Estimates, from a fitted model

# ML-estimated energy gap [electronvolts]; ML-estimated electronic dielectric constant; ML-estimated bulk modulus [gigapascals]; ML-estimated Debye temperature Θ_D [K]
LiYGeO4 is 5.69 3.23 110 500
FeSeS is 0.92 15.2 129 510
RbSi2P3 is 1.68 7.2 39.3 320
Ti0.05Mn0.95PbO3 is 1.95 7.3 86 310
AgReS4 is 1.21 9.6 40.7 200
In5P9 is 0.96 12.4 62 280
CaMg2Ag2Sb2As6 is 0.79 14.7 53 240
CsPbBr0.16Cl2.84 is 2.94 3.74 19.4 150